Estimated by a model fitted to DFT

2H-AlN, carbon–molybdenum defect pair (C_N–Mo_Al)
functional: ML-predicted HSE06
association energy (energy released on pairing) for EF at the CBM: -0.27 eV

Si-I, aluminum-vacancy complex (Al_Si–V_Si)
functional: ML-estimated HSE06
association energy (energy released on pairing) for Al_Si^- + V_Si^0 → (Al_Si-V_Si)^-: 1.2 eV